Values estimated by a neural network for real and hypothetical materials (not calculations)

cubic Ba₃Br₂CdF₁₂Pb₃ (space group Pa-3) by ML-DFT-r2SCAN => electronic permittivity by r2SCAN 3.2
RbNa2GaSi6O15 (space group I4/mmm) by ML-DFT-r2SCAN => electronic permittivity by r2SCAN 2.3
triclinic BaInO₆SrTa (space group P-1) by ML-DFT-HSE06 => electronic permittivity 4.0
trigonal Ca₉O₂Pb₃ (space group P-3m1) by ML-DFT-r2SCAN => electronic permittivity by r2SCAN 15